Estimates for ideal, clean interfaces

{"formula": "hexagonal AuSn(10-10) deposited on anti-PbCl2-type Cs2S(001)", "xc": "ML-predicted r²SCAN+rVV10", "remark": "this method failed a lab check: work of separation", "work of separation [J/m²]": 0.76}
{"formula": "cubic YZn(111) deposited on rhombohedral GaF3(0001)", "xc": "ML-predicted r²SCAN+rVV10", "remark": "this method failed a lab check: work of separation", "work of separation [J/m²]": 3.77}
{"formula": "β-Ta2N(0001) deposited on cubic Fe3O4(111)", "xc": "ML-predicted r²SCAN+rVV10", "work of separation [J/m²]": 4.11}
{"formula": "Im-3m Nb(100) on Fm-3m Li3Sb(111)", "xc": "ML-predicted r²SCAN+rVV10", "remark": "this method failed a lab check: work of separation", "work of separation [J/m²]": 1.4}
{"formula": "fcc Co(110) deposited on trigonal Sb2Te(0001)", "xc": "ML-predicted r²SCAN+rVV10", "work of separation [J/m²]": 2.09}
{"formula": "R-3c Zr3O(11-23) on F-43m GaAs(110)", "xc": "ML-predicted r²SCAN+rVV10", "remark": "this method failed a lab check: work of separation", "work of separation [J/m²]": 2.41}
{"formula": "α-V3S(110) deposited on orthorhombic ThSe2(100)", "xc": "ML-predicted r²SCAN+rVV10", "remark": "this method failed a lab check: work of separation", "work of separation [J/m²]": 1.27}
{"formula": "orthorhombic ZrSi(001) deposited on cubic RuAl(110)", "xc": "ML-predicted r²SCAN+rVV10", "work of separation [J/m²]": 3.75}
{"formula": "perovskite Ti3AlC(111) deposited on rhombohedral NiTiO3(0001)", "xc": "ML-predicted r²SCAN+rVV10", "remark": "this method failed a lab check: work of separation", "work of separation [J/m²]": 2.97}
{"formula": "cubic Cu3NbSe4(100) deposited on tetragonal Pb2ZrTiO6(110) [perovskite (100)]", "xc": "ML-predicted r²SCAN+rVV10", "work of separation [J/m²]": 0.93}
{"formula": "NaTl-type LiGa(111) deposited on cubic BeSe(100)", "xc": "ML-predicted r²SCAN+rVV10", "remark": "this method failed a lab check: work of separation", "work of separation [J/m²]": 1.03}
{"formula": "FeB-type ZrGe(001) deposited on tetragonal Ti5Te4(100)", "xc": "ML-predicted r²SCAN+rVV10", "work of separation [J/m²]": 1.05}
{"formula": "hexagonal Pt2Si3(0001) deposited on tetragonal Sr4P2O(001)", "xc": "ML-predicted r²SCAN+rVV10", "remark": "this method failed a lab check: work of separation", "work of separation [J/m²]": 1.72}
{"formula": "orthorhombic RuB2(001) deposited on trigonal BaZnO2(10-10)", "xc": "ML-predicted r²SCAN+rVV10", "remark": "this method failed a lab check: work of separation", "work of separation [J/m²]": 2.07}
{"formula": "C2/c Cu6Sn5(001) on Fm-3m Rh(100)", "xc": "ML-predicted r²SCAN+rVV10", "work of separation [J/m²]": 3.71}
{"formula": "SiO2(110) (rutile structure)/Rh(111) interface", "xc": "ML-predicted r²SCAN+rVV10", "remark": "this method failed a lab check: a work of adhesion's change between two substrates", "work of separation [J/m²]": 0.95}
{"formula": "cubic CoSi(110) deposited on orthorhombic KAuO2(010)", "xc": "ML-predicted r²SCAN+rVV10", "remark": "this method failed a lab check: work of separation", "work of separation [J/m²]": 0.42}
{"formula": "R-3m Sb(01-15) on I4/mmm VNi3(112)", "xc": "ML-predicted r²SCAN+rVV10", "work of separation [J/m²]": 2.26}
{"formula": "cubic NbC(100) deposited on bcc V(100)", "xc": "ML-predicted r²SCAN+rVV10", "work of separation [J/m²]": 3.79}
{"formula": "Pm-3m NbO(110) on Im-3m Cr(100)", "xc": "ML-predicted r²SCAN+rVV10", "work of separation [J/m²]": 1.94}
{"formula": "P4/nmm AgLaOS(102) on Pnma PbBi2S4(001)", "xc": "ML-predicted r²SCAN+rVV10", "work of separation [J/m²]": 1.06}
{"formula": "L10 NbIr(101) deposited on cubic ScAl3(111)", "xc": "ML-predicted r²SCAN+rVV10", "work of separation [J/m²]": 4.35}
{"formula": "cubic Ge(111) deposited on α-Mg3Sb2(01-11)", "xc": "ML-predicted r²SCAN+rVV10", "work of separation [J/m²]": 1.16}
{"formula": "cubic ZrMo2(110) deposited on rhombohedral KPrO2(10-14)", "xc": "ML-predicted r²SCAN+rVV10", "remark": "this method failed a lab check: work of separation", "work of separation [J/m²]": 1.23}